Q: What does ML-r2SCAN give for Ba7O48SnTa16 (P-31m, no. 162)?
A: The estimated band gap is 3.49 eV.